Surrogate-model predictions

surrogate HSE run on m-hafnium oxide, Li_{Hf}–C_{i} center finished: binding energy (positive if they attract) (Li_Hf(-3) + C_i(-2) → Li_Hf–C_i(-5)) = -0.75 eV
ML-estimated HSE run on zinc-blende SiGe [F-43m], vacancy of Ge next to interstitial Ni, an ordered alloy finished: binding energy (positive if they attract) (v_Ge(-2) + Ni_i(0) → v_Ge–Ni_i(-2)) = 1.85 eV
ML-estimated HSE run on 3C-silicon carbide, Cl_{C}–H_{i} center (remark: shallow levels aren't counted) finished: transition level above valence band (+2/+1) = 1.71 eV
ML-r²SCAN run on aluminum arsenide, diffusion of interstitial Ta, singly positive finished: migration barrier = 1.7 eV
estimated HSE run on GeO2 [P3121], B migration by the interstitial mechanism, α-quartz, charge +3 finished: migration barrier = 0.87 eV
ML-predicted HSE run on cubic BAs [F-43m], Si on As's site next to interstitial Ni finished: binding energy (positive if they attract) (Si_As(-1) + Ni_i(0) → Si_As–Ni_i(-1)) = 0.17 eV
ML-predicted HSE run on wurtzite ZnO [P63mc], P on Zn's site next to a vacancy of O finished: binding energy (positive if they attract) (P_Zn(+3) + v_O(0) → P_Zn–v_O(+3)) = -0.04 eV
estimated HSE run on silicon, Sb_{Si}–Li_{i} center finished: binding energy (positive if they attract) (Sb_Si(+1) + Li_i(+1) → Sb_Si–Li_i(+2)) = -0.4 eV
ML-HSE run on β-gallium oxide [No. 12], C_{O}–Ni_{i} center (remark: shallow levels aren't counted) finished: transition level above valence band (+6/+4) = 1.51 eV
ML-estimated r²SCAN run on yttrium oxide [No. 206], diffusion of interstitial Ti, bixbyite, singly positive finished: migration barrier = 1.97 eV
ML-HSE run on YOF [R-3m], La migration by the vacancy mechanism, rhombohedral, on Y's site, paired with a vacancy of Y, charge -3 finished: migration barrier = 3.09 eV
ML-estimated HSE run on hexagonal boron nitride, Br_{N}–C_{B} center finished: binding energy (positive if they attract) (Br_N(+1) + C_B(+1) → Br_N–C_B(+2)) = 0.19 eV